compound	method	remark	effective workfunction Φ_eff [eV]
Pd3Y–HfO2 interface	ML-DFT (r2SCAN)	a learned potential made the glass; this method failed a lab check	4.15
Ta3Si–ZrO2 interface, interfacial oxygen 2 nm⁻²	ML-DFT (r2SCAN)	a learned potential made the glass; this method failed a lab check	3.95
AuLa on amorphous Al2O3	ML-DFT (r2SCAN)	a learned potential made the glass; this method failed a lab check	3.43
largely disordered Ca3Ir–ZrO2 interface	ML-DFT (r2SCAN)	a learned potential made the glass; this method failed a lab check	3.51
IrW on amorphous Al2O3	ML-DFT (r2SCAN)	a learned potential made the glass; this method failed a lab check	4.47
Nb3Al–Al2O3 interface	ML-DFT (r2SCAN)	a learned potential made the glass; this method failed a lab check	3.84
Al3Ca–ZrO2 interface	ML-DFT (r2SCAN)	a learned potential made the glass; this method failed a lab check	3.58
crystalline W3MoN4–Al2O3 interface, interfacial oxygen 7 nm⁻²	ML-DFT (r2SCAN)	a learned potential made the glass; this method failed a lab check	5.77
Lu3Be on amorphous Al2O3 with 4.5 O/nm² between them	ML-DFT (r2SCAN)	a learned potential made the glass; this method failed a lab check	3.26
crystalline CrTa–Al2O3 interface, interfacial oxygen 7 nm⁻²	ML-DFT (r2SCAN)	a learned potential made the glass; this method failed a lab check	4.51
NbV on amorphous HfO2 with 4.5 O/nm² between them	ML-DFT (r2SCAN)	a learned potential made the glass; this method failed a lab check	3.92
crystalline MoV–Al2O3 interface, interfacial oxygen 7 nm⁻²	ML-DFT (r2SCAN)	a learned potential made the glass; this method failed a lab check	4.70